Formula & Functional & Remark & Ideal work of separation [J/m²] \\
\hline
2L-LuTiS$_4$ & ML-r²SCAN+rVV10 & this method failed a lab check & 0.357 \\
bilayer TaMnTe3 & ML-r²SCAN+rVV10 & this method failed a lab check & 0.327 \\
2L-CrPSe$_3$ & ML-r²SCAN+rVV10 & this method failed a lab check & 0.287 \\
2L-MgPTe$_3$ & ML-r²SCAN+rVV10 & this method failed a lab check & 0.247 \\